Estimates, from a fitted model

Columns: ML-estimated band gap E_g [eV]; ML-estimated elastic modulus [gigapascals]; ML-estimated volume per atom V₀ [Å³/atom]
Zr1.86Cu0.25Li0.75S4: 1.5 80 19.9
Be<sub>0.98</sub>Zn<sub>0.02</sub>I<sub>2</sub>: 5.0 21 34
Li<sub>2</sub>Ge<sub>0.7</sub>EuB<sub>0.3</sub>S<sub>4</sub>: 2.4 62 20
CsNa5Se3: 2.5 31 29
Mg<sub>0.75</sub>Be<sub>0.25</sub>S: 4.9 78 19.3
Al<sub>4</sub>SnSe<sub>7</sub> (Pc): 3.0 44 26
SrGdCu0.7Ag0.3Te3 (Pnma): 1.3 51 30
Ti<sub>0.98</sub>Fe<sub>0.25</sub>Ga<sub>0.75</sub>O<sub>3</sub>: 1.5 200 10.7
Li0.28K0.72AsS2 (Cc): 2.2 23 25
Zn0.66Hg0.34Se: 1.2 61 24
TaTe<sub>2</sub>AgO<sub>7</sub>: 3.4 100 14.4
Li<sub>3</sub>Y(BO<sub>3</sub>)<sub>2</sub>: 6.7 120 10.2
Be<sub>0.3</sub>Zn<sub>0.7</sub>O: 4.2 160 10.3
BaB2Te4: 1.7 31 30
Al<sub>0.8</sub>B<sub>0.2</sub>N (P6<sub>3</sub>mc): 5.9 340 9.7
MgAg<sub>2</sub>SnO<sub>4</sub>: 2.5 100 13.4
In<sub>2</sub>ZnS<sub>0.64</sub>O<sub>3.36</sub>: 2.7 140 13.7
BiLiOS: 1.4 69 17.3
KTa<sub>3</sub>(SeO<sub>6</sub>)<sub>2</sub>: 4.0 90 14.9
BeGaCuS<sub>3</sub>: 3.1 110 17.2
Rb<sub>2</sub>GeAs<sub>2</sub>: 1.3 23 33
LiGaTeS: 2.9 46 24
tetragonal zinc metaborate (P4/ncc): 6.4 260 8.7
Ag<sub>0.03</sub>AsIn<sub>0.97</sub>: 0.56 67 28
Zn<sub>7</sub>Cr<sub>2</sub>Cd<sub>3</sub>S<sub>13</sub>: 2.3 74 20
CsSiGaO4: 6.2 67 16.7
Cs<sub>6</sub>Li<sub>2</sub>Fe<sub>2</sub>S<sub>7</sub>: 1.9 24 31
Ir<sub>0.9</sub>Sb<sub>0.84</sub>Se<sub>0.96</sub>S<sub>0.04</sub>: 1.0 200 19.6
AgHgAs<sub>0.82</sub>Sb<sub>0.18</sub>S<sub>3</sub>: 1.9 35 22
Al<sub>4</sub>Ba<sub>5</sub>S<sub>7</sub>Te<sub>4</sub> (Imm2): 2.8 46 30
Mg<sub>0.36</sub>Mn<sub>0.64</sub>SiN<sub>2</sub>: 3.7 250 10.8
Tl<sub>2</sub>CrAlTe<sub>4</sub>: 0.69 30 31